compound & space group & system & functional & result \\
\hline
NaSrMgHg$_{3}$As$_{17}$ & Cmc2$_{1}$ & - & ML-r2SCAN+rVV10 & average lattice thermal conductivity κ$_{L}$ at 300 K without isotope scattering (Boltzmann transport equation, r2SCAN) 0.4 W/(m·K) \\
NdThO$_{4}$ & C2/c & evaluated at temperature T = 300 K & ML-r2SCAN & lattice contribution to thermal conductivity in the isotopically pure limit 6 W/(m·K) \\